Values estimated by a neural network for known or invented materials (not calculations)

interface of Sr0.5Ba0.5HfO3 with KTaO3, pseudomorphic on KTaO3(001)
functional: an ML model of a dielectric-dependent hybrid with spin–orbit coupling
remark: this method failed a lab check
hole barrier from the first layer into the second layer: -0.1 eV

LaGa0.75Sc0.25O3/LaScO3 on Ba0.5Pb0.5TiO3(001)
functional: an ML model of a dielectric-dependent hybrid with spin–orbit coupling
remark: this method failed a lab check
hole barrier from the first layer into the second layer: 0.0 eV

interface of β-Ga1.25Al0.75O3 with β-In0.5Al0.5GaO3, pseudomorphic on β-Al0.5Ga1.5O3(−201)
functional: an ML model of a dielectric-dependent hybrid with spin–orbit coupling
remark: this method failed a lab check
hole barrier from the first layer into the second layer: -0.6 eV

Ba0.5Ca0.5Zr0.25Sn0.75O3/BaZrO3 on PbZr0.5Ti0.5O3(001)
functional: an ML model of a dielectric-dependent hybrid with spin–orbit coupling
remark: this method failed a lab check
hole barrier from the first layer into the second layer: -0.3 eV

interface of Na0.5K0.5TaO3 with Ca0.5Pb0.5Sn0.5Ti0.5O3, pseudomorphic on Ba0.5Pb0.5Sn0.5Ti0.5O3(001)
functional: an ML model of a dielectric-dependent hybrid with spin–orbit coupling
remark: this method failed a lab check
hole barrier from the first layer into the second layer: -1.0 eV

interface of Y0.5Bi0.5Ga0.25Lu0.75O3 with CaSnO3, pseudomorphic on Ba0.5Ca0.5TiO3(001)
functional: an ML model of a dielectric-dependent hybrid with spin–orbit coupling
remark: this method failed a lab check
hole barrier from the first layer into the second layer: 2.0 eV

interface of KNbO3 with SrTi0.25Zr0.75O3, pseudomorphic on SrZr0.75Ti0.25O3(001)
functional: an ML model of a dielectric-dependent hybrid with spin–orbit coupling
remark: this method failed a lab check
hole barrier from the first layer into the second layer: 0.5 eV

interface of KNbO3 with LaIn0.5Ga0.5O3, pseudomorphic on SrZr0.75Sn0.25O3(001)
functional: an ML model of a dielectric-dependent hybrid with spin–orbit coupling
remark: this method failed a lab check
hole barrier from the first layer into the second layer: 0.3 eV

interface of Na0.5K0.5TaO3 with SrSnO3, pseudomorphic on SrTiO3(001)
functional: an ML model of a dielectric-dependent hybrid with spin–orbit coupling
remark: this method failed a lab check
hole barrier from the first layer into the second layer: 0.4 eV

interface of Pb0.5Sr0.5SnO3 with LaScO3, pseudomorphic on LSAT(001)
functional: an ML model of a dielectric-dependent hybrid with spin–orbit coupling
remark: this method failed a lab check
hole barrier from the first layer into the second layer: 0.6 eV

interface of β-Al0.25In0.5Ga1.25O3 with β-Ga1.25Al0.75O3, pseudomorphic on β-Ga2O3(−201)
functional: an ML model of a dielectric-dependent hybrid with spin–orbit coupling
remark: this method failed a lab check
hole barrier from the first layer into the second layer: 0.5 eV

interface of SrZrO3 with LaYO3, pseudomorphic on YInO3(001)
functional: an ML model of a dielectric-dependent hybrid with spin–orbit coupling
remark: this method failed a lab check
hole barrier from the first layer into the second layer: -0.5 eV

interface of KNb0.5Ta0.5O3 with BaSnO3, pseudomorphic on CaTiO3(001)
functional: an ML model of a dielectric-dependent hybrid with spin–orbit coupling
remark: this method failed a lab check
hole barrier from the first layer into the second layer: 0.3 eV

interface of SrZrO3 with Ca0.5Ba0.5HfO3, pseudomorphic on SrTiO3(001)
functional: an ML model of a dielectric-dependent hybrid with spin–orbit coupling
remark: this method failed a lab check
hole barrier from the first layer into the second layer: 0.0 eV

interface of β-Al0.75In0.5Ga0.75O3 with β-AlGaO3, pseudomorphic on β-Al1.25Ga0.75O3(010)
functional: an ML model of a dielectric-dependent hybrid with spin–orbit coupling
remark: this method failed a lab check
hole barrier from the first layer into the second layer: 0.2 eV

β-Al0.25Ga1.75O3/β-Al0.75In0.5Ga0.75O3 on β-Al0.25Sc1.75O3(−201)
functional: an ML model of a dielectric-dependent hybrid with spin–orbit coupling
remark: this method failed a lab check
hole barrier from the first layer into the second layer: -0.3 eV

interface of β-Al0.5In0.25Ga1.25O3 with β-Ga0.5Al1.5O3, pseudomorphic on β-Ga2O3(001)
functional: an ML model of a dielectric-dependent hybrid with spin–orbit coupling
remark: this method failed a lab check
hole barrier from the first layer into the second layer: 0.3 eV

interface of PbSnO3 with NaTaO3, pseudomorphic on Sr0.5Pb0.5Hf0.5Sn0.5O3(001)
functional: an ML model of a dielectric-dependent hybrid with spin–orbit coupling
remark: this method failed a lab check
hole barrier from the first layer into the second layer: 0.5 eV

interface of PbTi0.75Zr0.25O3 with CaGe0.5Sn0.5O3, pseudomorphic on NaSbO3(001)
functional: an ML model of a dielectric-dependent hybrid with spin–orbit coupling
remark: this method failed a lab check
hole barrier from the first layer into the second layer: 1.9 eV

interface of β-In0.5Al0.5GaO3 with β-Ga1.5In0.5O3, pseudomorphic on β-In0.25Ga1.75O3(001)
functional: an ML model of a dielectric-dependent hybrid with spin–orbit coupling
remark: this method failed a lab check
hole barrier from the first layer into the second layer: 0.1 eV

interface of β-Al0.25In0.5Ga1.25O3 with β-In0.5Al0.5GaO3, pseudomorphic on β-Ga2O3(−201)
functional: an ML model of a dielectric-dependent hybrid with spin–orbit coupling
remark: this method failed a lab check
hole barrier from the first layer into the second layer: 0.0 eV

interface of NaSbO3 with Ca0.5Ba0.5HfO3, pseudomorphic on Ca0.5Pb0.5SnO3(001)
functional: an ML model of a dielectric-dependent hybrid with spin–orbit coupling
remark: this method failed a lab check
hole barrier from the first layer into the second layer: -0.2 eV

interface of Ba0.5Pb0.5Hf0.25Sn0.75O3 with LaScO3, pseudomorphic on Sr0.5Pb0.5TiO3(001)
functional: an ML model of a dielectric-dependent hybrid with spin–orbit coupling
remark: this method failed a lab check
hole barrier from the first layer into the second layer: 0.1 eV

interface of PbSn0.25Zr0.75O3 with LaScO3, pseudomorphic on BiScO3(001)
functional: an ML model of a dielectric-dependent hybrid with spin–orbit coupling
remark: this method failed a lab check
hole barrier from the first layer into the second layer: 0.7 eV

Ba0.5Pb0.5Hf0.25Sn0.75O3/Sr0.5Pb0.5Sn0.75Ti0.25O3 on GdInO3(001)
functional: an ML model of a dielectric-dependent hybrid with spin–orbit coupling
remark: this method failed a lab check
hole barrier from the first layer into the second layer: -0.4 eV

interface of Pb0.5Sr0.5SnO3 with Sr0.5Ba0.5ZrO3, pseudomorphic on PbZr0.75Sn0.25O3(001)
functional: an ML model of a dielectric-dependent hybrid with spin–orbit coupling
remark: this method failed a lab check
hole barrier from the first layer into the second layer: 0.8 eV

interface of Sr0.5Ba0.5TiO3 with AgTaO3, pseudomorphic on PrScO3(001)
functional: an ML model of a dielectric-dependent hybrid with spin–orbit coupling
remark: this method failed a lab check
hole barrier from the first layer into the second layer: -0.2 eV

BaTiO3/PbHfO3 on LaInO3(001)
functional: an ML model of a dielectric-dependent hybrid with spin–orbit coupling
remark: this method failed a lab check
hole barrier from the first layer into the second layer: -0.4 eV

interface of NaNbO3 with NaTaO3, pseudomorphic on K0.5Na0.5NbO3(001)
functional: an ML model of a dielectric-dependent hybrid with spin–orbit coupling
remark: this method failed a lab check
hole barrier from the first layer into the second layer: 0.2 eV

interface of Bi0.5La0.5ScO3 with SrZrO3, pseudomorphic on La0.5Bi0.5ScO3(001)
functional: an ML model of a dielectric-dependent hybrid with spin–orbit coupling
remark: this method failed a lab check
hole barrier from the first layer into the second layer: 1.2 eV

interface of LaSc0.25Al0.75O3 with NaSb0.25Nb0.75O3, pseudomorphic on SrHfO3(001)
functional: an ML model of a dielectric-dependent hybrid with spin–orbit coupling
remark: this method failed a lab check
hole barrier from the first layer into the second layer: -0.1 eV

interface of KNbO3 with KNb0.75Ta0.25O3, pseudomorphic on PrScO3(001)
functional: an ML model of a dielectric-dependent hybrid with spin–orbit coupling
remark: this method failed a lab check
hole barrier from the first layer into the second layer: 0.1 eV